compound  symmetry  case  method  remark  result
Al2InP4AuSe12  C2, No. 5  -  ML-r2SCAN and r2SCAN+rVV10  -  optical permittivity ε_opt 7.8
K5Ag4Mo3HO14  P21, No. 4  -  ML-DFT (r2SCAN)  -  optical permittivity ε_opt 3.3
NaTaO3/LaxBi1−xAlO3 (x = 0.5) heterojunction, (001) orientation, at the in-plane lattice constant of Sr0.5Pb0.5Zr0.5Sn0.5O3  -  -  an ML model of a dielectric-dependent hybrid with spin–orbit coupling  this method failed a lab check  conduction band offset of La0.5Bi0.5AlO3 with respect to NaTaO3 0.2 eV
Mn2B  I4/mcm, No. 140  -  ML-r2SCAN, quasi-harmonic to first order  -  r²SCAN orientation-averaged coefficient of linear thermal expansion at 300 K 9 ppm/°C
WSb2O6  P21/c, No. 14  -  ML-DFT (r2SCAN)  without LO-TO splitting  highest optical phonon frequency at Γ 933 cm-1
ZnGeTeO6  P42nm  (100) surface  ML-DFT (r2SCAN)  -  E_vac − E_VBM 8.1 eV
RhIn/diamond(111) Schottky junction  -  -  ML-r2SCAN with HSE06 band edges  this method failed a lab check  n-type SBH 4.2 eV
HfZrAs2  P63mc  (11-20) surface  ML-DFT (r2SCAN)  -  specific surface energy 1.4 J/m^2
CsHgSb  P-1, No. 2  -  ML-DFT (r2SCAN)  -  electron effective mass 0.4 m₀
GaAs1−xSbx (x = 0.75)/AlAs1−xSbx (x = 0.5625) heterojunction, (001) orientation, at the in-plane lattice constant of InP  -  -  ML-HSE06 with spin–orbit coupling  this method failed a lab check  conduction band offset of AlAs0.4375Sb0.5625 with respect to GaAs0.25Sb0.75 0.2 eV
V3Re4N5  P-6m2, No. 187  -  ML-DFT (r2SCAN)  -  modulus of elasticity in shear 245 GPa
β-Al0.25In0.5Ga1.25O3/β-(AlxGa1−x)2O3 (x = 0.625) heterojunction, (010) orientation, at the in-plane lattice constant of β-AlGaO3  -  -  an ML model of a dielectric-dependent hybrid with spin–orbit coupling  this method failed a lab check  valence band offset of β-Al0.25In0.5Ga1.25O3 with respect to β-Al1.25Ga0.75O3 0.3 eV
Ni2GaIn5  Pnnm  (111) surface  an ML model of the study of adsorption in HSE06+D4 (starting from r2SCAN's structures)  -  H adsorption energy (HSE06+D4) -0.3 eV
ReZnP2  P63/mmc, No. 194  -  ML-DFT (r2SCAN)  -  enthalpy of formation -0.2 eV/atom
Nb3ON3  I-43m, No. 217  -  ML-DFT (r2SCAN)  -  predicted band gap E_g 0.0 eV
glassy In16Ge39Te45  -  -  ML-r2SCAN+rVV10  a learned potential made the glass  formation energy per atom (E_form) 0.0 eV/atom